Properties predicted by machine learning (not calculations):

a-Ga2Zr2O7–monolayer MoS2 interface by ML-r²SCAN with hybrid band edges (remark: a learned potential made the glass; this method failed a lab check) => band offset CBM(insulator) − CBM(semiconductor) 1.5 eV